{"formula": "cubic NaBaLaTeO₆", "sg": "F4̄3m", "xc": "ML-HSE06 hybrid DFT", "estimated direct gap Eg,dir with spin-orbit coupling included [eV]": 5.22}
{"formula": "monoclinic MgCd₂Se₃", "sg": "Cc", "xc": "ML-HSE06 hybrid DFT", "estimated direct gap Eg,dir with spin-orbit coupling included [eV]": 2.09}
{"formula": "monoclinic Cs₂Li₂MnO₄", "sg": "C2/m", "xc": "ML-r2SCAN meta-GGA", "estimated direct gap Eg,dir with spin-orbit coupling included [eV]": 1.52}
{"formula": "monoclinic Zn₂DyTaO₆", "sg": "P2₁/c", "xc": "ML-HSE06 hybrid DFT", "remark": "4f levels left out", "estimated direct gap Eg,dir with spin-orbit coupling included [eV]": 5.04}
{"formula": "triclinic Cs₂Ca₃Sn₂S₈", "sg": "P1̄", "xc": "ML-r²SCAN+rVV10", "estimated direct gap Eg,dir with spin-orbit coupling included [eV]": 2.88}
{"formula": "SrCaLuPaO6", "sg": "Fm-3m", "xc": "ML-HSE06 hybrid DFT", "estimated direct gap Eg,dir with spin-orbit coupling included [eV]": 4.98}
{"formula": "CsK3Mg2Si2", "sg": "Pm", "xc": "ML-r2SCAN meta-GGA", "estimated direct gap Eg,dir with spin-orbit coupling included [eV]": 0.56}
{"formula": "rhombohedral Mg₃ScV₃N₈", "sg": "R3̄m", "xc": "ML-HSE06 hybrid DFT", "estimated direct gap Eg,dir with spin-orbit coupling included [eV]": 1.15}
{"formula": "Cs3BiSb2", "sg": "C2/c", "xc": "ML-r²SCAN+rVV10", "estimated direct gap Eg,dir with spin-orbit coupling included [eV]": 0.81}
{"formula": "tetragonal K₂SrNb₂O₇", "sg": "I4/mmm", "xc": "ML-r2SCAN meta-GGA", "estimated direct gap Eg,dir with spin-orbit coupling included [eV]": 2.54}
{"formula": "Sr2Pt(OH)6", "sg": "P-3", "xc": "ML-r²SCAN+rVV10", "estimated direct gap Eg,dir with spin-orbit coupling included [eV]": 3.06}
{"formula": "monoclinic K₂Li₂PbO₄", "sg": "C2/m", "xc": "ML-r2SCAN meta-GGA", "estimated direct gap Eg,dir with spin-orbit coupling included [eV]": 2.30}